Estimates, from a fitted model

For each compound: ML-estimated in-plane lattice constant [nm]; ML-estimated enthalpy of formation [eV/atom]; ML-estimated modulus of rigidity [GPa]; ML-estimated volume per atom [Å³]
Li1.16Cu0.84ZnSnS4 (space group I-4, #82) = 0.5522 -0.9 24.5 20.6
GeSrW3 (space group P4/nmm, #129) = 0.4964 -0.04 65 19.44
CuI3 (space group P63/mcm, #193) = 0.751 -0.17 7.0 35.9
Cr0.19Pt0.81 (space group Fm-3m, #225) = 0.5106 -0.16 92 14.70
Ce2Zr2O7 (space group Fd-3m) = 0.994 -3.9 81 13.89
Sr3Si12Rh4 (space group P63/mmc, #194) = 0.718 -0.59 56 17.29
Ca4InIr (space group F-43m, #216) = 0.989 -0.43 20.8 29.2
Sb4Ta3Ir7 (space group P63/m) = 0.5775 -0.38 71 16.97
EuPd2Pb2 (space group P4/nmm) = 0.4855 -0.61 19.3 23.7
AlH9C3 (space group P42/n, #86) = 1.064 -0.13 6.2 9.97
LiY0.9Lu0.1F4 (space group I41/a) = 0.5371 -4.1 35.6 11.94
Li4.37Ga0.89Sn0.2352Pb0.0048Se4 (space group P-3m1, #164) = 0.870 -1.2 17.8 20.7
Zn3.88B0.12Ru (space group Pm-3m, #221) = 0.772 -0.16 58 14.14
NaY2Ti2W2O5 (space group P4/mmm, #123) = 0.4238 -2.3 79 13.36
YMnGa (space group P-62m, #189) = 0.5820 -0.47 47.8 20.4
V2.95Fe0.05Ni (space group Pm-3n, #223) = 0.4830 -0.15 87 12.94
Y3CoAl3Pt2 (space group P-62m, #189) = 0.744 -0.9 41.9 19.10
Ru0.3Co0.7In (space group P213, #198) = 0.5521 -0.05 57 16.12
HCaN (space group F-43m, #216) = 0.5507 -0.9 33.6 12.38
HfIr2 (space group P63/mmc, #194) = 0.635 -0.73 124 16.30
CsICu5As2O10 (space group P-3) = 0.891 -1.1 24.0 15.54
NdGa3Ag (space group I4/mmm, #139) = 0.4340 -0.51 40.1 19.64
AsSiCuNi (space group P4/nmm) = 0.4202 -0.27 51 13.90
YbGe5Mn6Al (space group P6/mmm, #191) = 0.4987 -0.31 72 15.17